Datasheet — Ti7.2Zr1.8Mo4NiO0.84
ML-estimated Debye characteristic temperature ........ 330 K

Near room temperature, the ML-estimated Debye temperature θ_D of HfZrCu6Pt11 is 240 K.

Hf5Ni3 (RT): ML-estimated characteristic Debye temperature = 209 K

Ge2Ir shows an ML-estimated Debye temperature of around 302 kelvins.

VSb3 has a room-temperature ML-estimated Debye temperature θ_D of 260 K.

Short answer: ML-estimated characteristic Debye temperature of BeAgBi is 190 K.

The ML-estimated characteristic Debye temperature of PrBiPt is 230 K.

CuTe0.42Rh2Se3.58 exhibits an ML-estimated Debye temperature of 161 K.